{"formula": "Ba3MgRhO6", "sg": "R-3c", "xc": "ML-PBEsol+U", "ion-clamped dielectric constant": 6.15}
{"formula": "CsPt2S3", "sg": "P-3m1", "xc": "ML-r2SCAN meta-GGA", "high-frequency dielectric constant ε_∞ (r2SCAN)": 7.14}
{"formula": "Sr₃Ho₂O₆", "sg": "I4/mmm", "xc": "ML-r2SCAN meta-GGA", "high-frequency dielectric constant ε_∞ (r2SCAN)": 3.61}
{"formula": "Cr₂O₅(SO₄)", "sg": "P1̄", "xc": "ML-r2SCAN meta-GGA", "high-frequency dielectric constant ε_∞ (r2SCAN)": 3.58}
{"formula": "SrTi₂Si₃NiO₁₂", "sg": "Pm", "xc": "ML-r2SCAN meta-GGA", "high-frequency dielectric constant ε_∞ (r2SCAN)": 3.67}
{"formula": "Li2GaAlSe4", "sg": "I-42m", "xc": "ML-HSE06 hybrid DFT", "ion-clamped dielectric constant": 4.99}
{"formula": "Cs₅Nb₂Au₂IF₂₄", "sg": "P2₁", "xc": "ML-PBEsol+U", "ion-clamped dielectric constant": 2.39}
{"formula": "Ga₂SeS₂", "sg": "I4₁md", "xc": "ML-r²SCAN and r²SCAN+rVV10", "ion-clamped dielectric constant": 5.15}
{"formula": "Li5MgMnN4", "sg": "Pmmn", "xc": "ML-r2SCAN meta-GGA", "ion-clamped dielectric constant": 5.74}
{"formula": "ordered Ba₀.₇₅Sr₀.₂₅Te", "sg": "Cmmm", "xc": "ML-HSE06 hybrid DFT", "ion-clamped dielectric constant": 5.28}
{"formula": "K₂₄OS₇Br₈", "sg": "P1̄", "xc": "ML-r2SCAN meta-GGA", "high-frequency dielectric constant ε_∞ (r2SCAN)": 2.75}
{"formula": "Mg₂CrNb₂O₈", "sg": "Amm2", "xc": "ML-r²SCAN and HSE06", "ion-clamped dielectric constant": 4.32}
{"formula": "K5Nd4Ge4Se16F", "sg": "I-4", "xc": "ML-r2SCAN meta-GGA", "high-frequency dielectric constant ε_∞ (r2SCAN)": 5.61}
{"formula": "RbLi₂I₃", "sg": "Cmcm", "xc": "ML-r²SCAN and r²SCAN+rVV10", "ion-clamped dielectric constant": 3.15}
{"formula": "Cd₂HfS₄", "sg": "I4̄2m", "xc": "ML-r2SCAN meta-GGA", "high-frequency dielectric constant ε_∞ (r2SCAN)": 5.05}
{"formula": "BaPbO2", "sg": "P3121", "xc": "ML-r²SCAN+U and HSE06", "ion-clamped dielectric constant": 4.50}
{"formula": "NaAlP₂S₆", "sg": "Fdd2", "xc": "ML-r2SCAN meta-GGA", "ion-clamped dielectric constant": 4.30}
{"formula": "BaLaLiS₃", "sg": "Cmcm", "xc": "ML-r2SCAN meta-GGA", "ion-clamped dielectric constant": 4.90}
{"formula": "MgTe₂", "sg": "Pa3̄", "xc": "ML-HSE06 hybrid DFT", "ion-clamped dielectric constant": 8.2}
{"formula": "CsH₄C₂S₂N₃", "sg": "P1̄", "xc": "ML-r²SCAN and r²SCAN+rVV10", "ion-clamped dielectric constant": 2.90}
{"formula": "ordered Ba₀.₅Sr₀.₅LuCuS₃", "sg": "P2₁", "xc": "ML-r2SCAN meta-GGA", "high-frequency dielectric constant ε_∞ (r2SCAN)": 6.28}
{"formula": "Hf₃Cd₄Fe₂O₁₈", "sg": "Cm", "xc": "ML-HSE06 hybrid DFT", "ion-clamped dielectric constant": 4.64}
{"formula": "Li₄BiScO₆", "sg": "C2", "xc": "ML-r2SCAN meta-GGA", "high-frequency dielectric constant ε_∞ (r2SCAN)": 3.99}
{"formula": "Sc₂CrO₆", "sg": "P4₂/mnm", "xc": "ML-r2SCAN meta-GGA", "high-frequency dielectric constant ε_∞ (r2SCAN)": 8.4}